C2 P2 Ti3 V1 [P3m1, trigonal] by ML-r²SCAN → incompressibility 202 GPa
Mg1 N3 Ti2 [R3m, rhombohedral] by ML-r²SCAN → E_form -1.66 eV/atom